Within ML-r2SCAN meta-GGA, RuCu2Al4 (space group R-3m) is found to have a G-modulus of 85 GPa.
Within ML-r2SCAN meta-GGA, Ba2YAlO5 (space group Pnnm) is found to have a conduction-band effective mass of 0.7 m₀.
Cr3Si on CdS(0001) was studied in ML-r2SCAN meta-GGA, where its interfacial energy per unit area (γ_int) equals 1.5 J m⁻².
Within ML-r2SCAN+rVV10, Ca(111) on Nb2C(0001) (anti-CdI2 structure) (remark: this method failed a lab check) is found to have an ideal work of separation of 2.2 J m⁻².
Within ML-HSE06 hybrid DFT, Tl2Nb3O9 (space group P63/mcm) is found to have a predicted energy band gap of 0.0 eV.
Within ML-r2SCAN meta-GGA, Ni₂Zr₃Sc₂ (space group No. 12) is found to have a free-carrier plasma frequency of 2.4 eV.
CoNi3Ge4 (space group R3m) was studied in ML-r2SCAN, quasi-harmonic to first order, where its mean linear thermal expansion coefficient at room temperature from r2SCAN equals 12 ppm/°C.
Within ML-HSE06+SOC, InAs/Zn0.9375Mg0.0625Se on GaAs(001) (remark: this method failed a lab check) is found to have a conduction-band edge of the second layer above that of the first layer of 0.8 eV.
Within ML-HSE06+SOC, the In₀.₁₈₇₅Ga₀.₈₁₂₅As₀.₄₃₇₅P₀.₅₆₂₅–GaAsP (P fraction 0.1875) heterointerface (substrate: GaP(001)) (remark: this method failed a lab check) is found to have a valence-band edge of the first layer above that of the second layer of -0.2 eV.
Within an ML model of a dielectric-dependent hybrid+SOC, the β-Al₁.₂₅In₀.₅Ga₀.₂₅O₃–β-(In₀.₁₂₅Ga₀.₈₇₅)₂O₃ heterointerface (substrate: β-Al₀.₇₅Ga₁.₂₅O₃(010)) (remark: this method failed a lab check) is found to have a conduction-band edge of the second layer above that of the first layer of -0.6 eV.
Within ML-HSE06 hybrid DFT, SrLa3Cu2O8 (space group P63mc) is found to have a predicted energy band gap of 0.0 eV.
Within ML-DD-RSH-CAM, F_Se in BaSe (barium selenide) (space group No. 225) (remark: further charges may be stable) is found to have a trap level Et − Ev (+1/0) of 3.3 eV.